Throughout this document, values are a machine-learned model's estimates of what the named functional would produce, not calculations or measurements. Some random noise has been added.

Note on diamond cubic Si (Fd-3m) containing one ruthenium atom in an interstitial position attached to a complex of one vacancy and four Ga on adjoining lattice sites: attachment energy (one extra neutral interstitial joining a neutral cluster, positive if bound) with estimated HSE is 2.0 eV.
In estimated HSE, the Eb (positive means attraction) for neutral pair from neutral constituents associated with Pd_Ge-Niᵢ in diamond-cubic Ge is 1.3 eV.
Based on estimated HSE, the association energy for neutral pair from neutral constituents (positive means attraction) for F on Si's site next to Ta on Ge's site in zinc-blende SiGe (F-43m, an ordered alloy) is estimated at 2.3 eV.
Next is one palladium atom in an interstitial position attached to the vacancy-centred As2V cluster in silicon-I, where estimated HSE puts the interstitial detachment energy (cost of moving the added interstitial far from the cluster, all species neutral) at 3.10 eV.
The estimated HSE functional places the E$_{bind}$ (positive = bound) for neutral pair from neutral constituents for interstitial Hf neighboring interstitial O (Hf$_\text{i}$–O$_\text{i}$) in silicon (Si) at 0.69 eV.
Applied to interstitial ruthenium added to a cluster of one C substituted next to a vacancy in Ge (germanium), estimated HSE gives the sequential binding energy (energy with which the preformed neutral cluster holds one further neutral interstitial) as about 4.31 eV.
